Surrogate-model predictions

| Formula | Symmetry | Case | Theory | Remark | Result |
|---|---|---|---|---|---|
| bulk 2H-MoS2 | - | complex of arsenic at a sulfur site and carbon substituting for sulfur | ML-HSE06 | - | complex binding energy for total charge -2 -0.04 eV |
| β-Ga2O3 | - | Hf-on-Ga substitution adjacent to Se occupying one O site | ML-predicted HSE06 | - | pair binding energy (Hf_Ga(+1) + Se_O(+4) → Hf_Ga–Se_O(+5)) -1.45 eV |
| monoclinic HfO2 | - | B_Hf-Cu_Hf pair | estimated HSE06 | shallow levels aren't counted | thermodynamic charge transition level (-3/-4) from the valence band 3.38 eV |
| monoclinic ZrO2 | - | Hf on the Zr sublattice directly beside As at a site normally held by O | ML-HSE06 | shallow levels aren't counted | transition level above valence band (+2/+1) 2.28 eV |
| 4H-SiC | P63mc | Fe on C's site next to Ge on Si's site | surrogate HSE06 | - | fixed-charge binding energy (q = +1) 0.2 eV |
| alpha-quartz SiO2 | P3221 | Ge occupying one Si site and Y substituting for Si on neighbouring sites | ML-estimated HSE06 | - | binding energy associated with Ge_Si(0) + Y_Si(+1) → Ge_Si–Y_Si(+1) 0.28 eV |
| α-Al2O3 | R-3c | single Cr interstitial as a nearest neighbour of the Li_i defect | estimated HSE06 | shallow levels aren't counted | depth of the 0/-1 level below the CBM 0.46 eV |
| zinc-blende GaAs | F-43m | nearest-neighbor pair of a Ga_i interstitial and C on the As site | surrogate HSE06 | shallow levels aren't counted | +2/0 ionization level above the VBM 0.61 eV |
| rutile SnO2 | P42/mnm | Te_O substitution next to a H_i interstitial | ML-predicted HSE06 | - | binding energy in the neutral charge state 0.27 eV |
| diamond cubic Si | Fd-3m | complex of aluminum replacing a silicon atom and gold replacing a silicon atom | estimated HSE06 | - | neutral complex dissociation energy 1.33 eV |
| sinoite (Si2N2O) | - | Be-on-Si substitution immediately neighbouring a single N atom replacing O | ML-estimated HSE06 | - | complex binding energy, Be_Si(-1) + N_O(0) → Be_Si–N_O(-1) 1.11 eV |
| InGaZnO4 | P2/m | substitutional Na on the Ga site immediately neighbouring one Ge atom in place of a host In atom, an ordered alloy | ML-predicted HSE06 | shallow levels aren't counted | transition level above valence band (0/-1) 0.83 eV |
| h-BN | - | O on the N site beside La in place of one B atom | ML-estimated HSE06 | shallow levels aren't counted | 0/-1 charge-state transition energy above the VBM 5.03 eV |
| ZrSiO4 | - | Cl substituting O and migrating via a O vacancy [+1], zircon-type | ML-estimated r2SCAN | - | migration energy 4.14 eV |
| HfZrO4 | Pc | interstitial Co as a nearest neighbour of La on the Hf sublattice, an ordered alloy | ML-HSE06 | - | pair binding energy (La_Hf(-1) + Co_i(+1) → La_Hf–Co_i(0)) 0.39 eV |
| wurtzite GaN | P63mc | Sn substituting for Ga next to interstitial Li | ML-HSE06 | - | charge-neutral pair binding energy -0.13 eV |
| CaF2 | Fm-3m | migration of interstitial Ge, fluorite-type, charge 0 | ML-estimated r2SCAN | - | kinetic barrier to long-range diffusion 0.76 eV |